Machine-learning estimates, not calculations

Compound & Theory & Remark & Work of separation [J/m²] \\
\hline
Pm-3m LiTl(100) on P63/m Nb3S4(11-20) & ML-predicted r2SCAN+rVV10 & - & 1.35 \\
Gd$_2$Ti$_2$O$_7$(110) grown on RbI(110) & ML-predicted r2SCAN+rVV10 & - & 0.51 \\
Pbcn V2C(010) on Fm-3m Ag(111) & ML-predicted r2SCAN+rVV10 & - & 2.54 \\
Sm(0001) grown on ZnSnSb$_2$(101) & ML-predicted r2SCAN+rVV10 & this method failed a lab check: work of separation & 1.95 \\